Estimates, from a fitted model

For each compound: ML-estimated volume per atom [Å³]; ML-estimated formation enthalpy [eV per atom]
RbNd2Ag5 | 25.5 -0.21
Ce7Cl10Li8 | 23.1 -1.74
Pt5Ge2 [C2/m, No. 12] | 15.10 -0.38
LiBrO3 | 13.27 -0.74
C5HMnO4 | 12.83 -0.73
ZnTeInH5N | 15.59 -0.20
CoNb3Dy4O15 | 12.22 -3.25
BaZrH3Cl3 | 19.73 -1.59